{"compound": "Li6SbAs", "space_group": "I41/amd, No. 141", "system": "H interstitial (H(i))", "method": "an ML model of the study of a defect (r2SCAN, against HSE06's band edges)", "remark": "further charges may be stable", "defect's formation energy in mid-gap, under the growth that favours it [eV]": 1.50}
{"compound": "La2SO6", "space_group": "I41/acd, No. 142", "system": "S-on-La antisite (S(La)), growth conditions most conducive to defect formation", "method": "ML-r2SCAN with HSE06 band edges", "remark": "further charges may be stable", "formation energy with Fermi level in mid gap [eV]": 2.68}
{"compound": "Ag2GeSeS2", "space_group": "Cmc21", "system": "Nd on Ag's site", "method": "an ML model of the study of a defect (r2SCAN, against HSE06's band edges)", "remark": "further charges may be stable", "defect's formation energy in mid-gap, under the growth that favours it [eV]": 1.73}
{"compound": "Sm2MgPdO6", "space_group": "P21/c, No. 14", "system": "Cl dopant on an O site (Cl(O))", "method": "an ML model of the study of a defect (r2SCAN, against HSE06's band edges)", "remark": "further charges may be stable", "defect's formation energy in mid-gap, under the growth that favours it [eV]": 2.77}
{"compound": "C8H12O4S", "space_group": "P21, No. 4", "system": "O monovacancy (V(O)), growth conditions most conducive to defect formation", "method": "ML-r2SCAN with HSE06 band edges", "remark": "further charges may be stable", "formation energy with Fermi level in mid gap [eV]": 0.84}
{"compound": "Cd4BeS5", "space_group": "I-4, No. 82", "system": "S monovacancy (V(S)), growth conditions most conducive to defect formation", "method": "ML-r2SCAN+rVV10 with HSE06 band edges", "remark": "further charges may be stable", "formation energy with Fermi level in mid gap [eV]": 1.17}
{"compound": "AgAlSe2 (silver aluminium selenide)", "space_group": "Pna21, No. 33", "system": "Ag monovacancy (V(Ag)), growth conditions most conducive to defect formation", "method": "ML-r2SCAN with HSE06 band edges", "remark": "further charges may be stable", "formation energy with Fermi level in mid gap [eV]": -0.05}
{"compound": "TaON", "space_group": "P21/c", "system": "S on N's site, in the growth that favours it most", "method": "ML-r2SCAN with HSE06 band edges", "remark": "further charges may be stable", "formation energy with Fermi level in mid gap [eV]": 1.79}
{"compound": "Cu3VSe4", "space_group": "P-43m", "system": "Cl on Se's site, in the growth that favours it most", "method": "ML-r2SCAN with HSE06 band edges", "remark": "further charges may be stable", "formation energy with Fermi level in mid gap [eV]": 1.13}
{"compound": "MgAl3GeN5", "space_group": "Cmc21", "system": "As on Ge's site", "method": "an ML model of the study of a defect (r2SCAN, against HSE06's band edges, with one trapped carrier's self-interaction removed)", "remark": "further charges may be stable", "defect's formation energy in mid-gap, under the growth that favours it [eV]": 1.81}
{"compound": "ScGaNiAgPtF12", "space_group": "C2/m, No. 12", "system": "Pm dopant on an Ag site (Pm(Ag)), growth conditions most conducive to defect formation", "method": "ML-r2SCAN with HSE06 band edges", "remark": "further charges may be stable", "formation energy with Fermi level in mid gap [eV]": 2.63}
{"compound": "CdZn2Se3", "space_group": "Cc", "system": "interstitial Se, in the growth that favours it most", "method": "ML-r2SCAN+rVV10 with HSE06 band edges", "remark": "further charges may be stable", "formation energy with Fermi level in mid gap [eV]": 2.06}
{"compound": "Al2MoO6", "space_group": "P42/mnm", "system": "Nb on Mo's site, in the growth that favours it most", "method": "ML-r2SCAN with HSE06 band edges", "remark": "further charges may be stable", "formation energy with Fermi level in mid gap [eV]": 1.59}
{"compound": "Gd3O2S3", "space_group": "I4/mmm, No. 139", "system": "S monovacancy (V(S)), growth conditions most conducive to defect formation", "method": "ML-r2SCAN+rVV10 with HSE06 band edges", "remark": "further charges may be stable", "formation energy with Fermi level in mid gap [eV]": 0.28}
{"compound": "Li4Sr2MgSi2N6", "space_group": "C2/m, No. 12", "system": "Li monovacancy (V(Li)), growth conditions most conducive to defect formation", "method": "ML-r2SCAN with HSE06 band edges", "remark": "further charges may be stable", "formation energy with Fermi level in mid gap [eV]": 0.43}
{"compound": "HgCd2S3", "space_group": "Cc, No. 9", "system": "P dopant on a S site (P(S)), growth conditions most conducive to defect formation", "method": "ML-r2SCAN+rVV10 with HSE06 band edges", "remark": "further charges may be stable", "formation energy with Fermi level in mid gap [eV]": 1.59}
{"compound": "Sr2MgBiSb", "space_group": "Cmc21", "system": "Al on Mg's site, in the growth that favours it most", "method": "ML-r2SCAN+rVV10 with HSE06 band edges", "remark": "further charges may be stable", "formation energy with Fermi level in mid gap [eV]": 0.34}
{"compound": "Sc2TiO5", "space_group": "Cmc21, No. 36", "system": "Mg dopant on a Sc site (Mg(Sc))", "method": "an ML model of the study of a defect (r2SCAN, against HSE06's band edges, with one trapped carrier's self-interaction removed)", "remark": "further charges may be stable", "defect's formation energy in mid-gap, under the growth that favours it [eV]": 0.40}
{"compound": "SrCuF4", "space_group": "I41/a, No. 88", "system": "Sr-on-F antisite (Sr(F)), growth conditions most conducive to defect formation", "method": "ML-r2SCAN with HSE06 band edges", "remark": "further charges may be stable", "formation energy with Fermi level in mid gap [eV]": 3.10}
{"compound": "Al2CTe", "space_group": "I-42d, No. 122", "system": "Li interstitial (Li(i))", "method": "an ML model of the study of a defect (r2SCAN, against HSE06's band edges)", "remark": "further charges may be stable", "defect's formation energy in mid-gap, under the growth that favours it [eV]": 0.38}
{"compound": "In2Bi2RuSeO7", "space_group": "P-1, No. 2", "system": "F dopant on an O site (F(O))", "method": "an ML model of the study of a defect (r2SCAN, against HSE06's band edges)", "remark": "further charges may be stable", "defect's formation energy in mid-gap, under the growth that favours it [eV]": 0.48}
{"compound": "GaSiSb", "space_group": "Pmn21", "system": "Tm on Ga's site, in the growth that favours it most", "method": "ML-r2SCAN+rVV10 with HSE06 band edges", "remark": "further charges may be stable", "formation energy with Fermi level in mid gap [eV]": 2.34}
{"compound": "HgZn3Se4", "space_group": "Pmn21", "system": "Li on Zn's site, in the growth that favours it most", "method": "ML-r2SCAN+rVV10 with HSE06 band edges", "remark": "further charges may be stable", "formation energy with Fermi level in mid gap [eV]": 0.07}